Cr2PdRhAu4 in Pm
functional: ML-r2SCAN
interband ε2 (0.75 eV): 54

Co3Se8 in R-3
functional: ML-r2SCAN
interband ε2 (0.75 eV): 5.8

Sc2Mg3N in P-3m1
functional: ML-r2SCAN
interband ε2 (0.75 eV): 46.8

CuZn2O3 in P63/mmc, No. 194
functional: ML-r2SCAN
interband ε2 (0.75 eV): 2.94

ZrPd5In4 in P4/mmm, No. 123
functional: ML-r2SCAN
interband ε2 (0.75 eV): 43.8

CuAu2 in C2/m, No. 12
functional: ML-r2SCAN
interband ε2 (0.75 eV): 23.4

Y5Rh2Ir in Pbam, No. 55
functional: ML-r2SCAN
interband ε2 (0.75 eV): 44.3

ScZn3AgIrAu7 in P4/mmm, No. 123
functional: ML-r2SCAN
interband ε2 (0.75 eV): 59

Mg5Sc9Ga2CoRh3 in C2/m, No. 12
functional: ML-r2SCAN
interband ε2 (0.75 eV): 49.0

Zr2Pt4As3Sn in P-6m2, No. 187
functional: ML-r2SCAN
interband ε2 (0.75 eV): 35.4

CaRuZn in Imma
functional: ML-r2SCAN
interband ε2 (0.75 eV): 32.7

Co2NbGa in Fm-3m
functional: ML-r2SCAN
interband ε2 (0.75 eV): 10.4

Sr3Mg10Ga4Pt2 in Immm, No. 71
functional: ML-r2SCAN
interband ε2 (0.75 eV): 55

TiAlTaCr in F-43m
functional: ML-r2SCAN
interband ε2 (0.75 eV): 36.1

PdBe in P213, No. 198
functional: ML-r2SCAN
interband ε2 (0.75 eV): 43.9

SrNiCo2 in R-3m
functional: ML-r2SCAN
interband ε2 (0.75 eV): 21.9